Estimated by a model fitted to DFT

According to estimated HSE06, C on Ga's site next to interstitial C in wurtzite GaN (P63mc) (remark: shallow levels aren't counted) has a (2+/+) thermodynamic transition level above the valence band edge of 1.22 eV.
According to ML-estimated HSE06, a vacancy of O next to interstitial Na in monoclinic HfO2 (P21/c) has an E_bind (energy released on pairing) for (Vac_O–Na_i)^{3+} formed from Vac_O^{2+} + Na_i^{+} of -0.13 eV.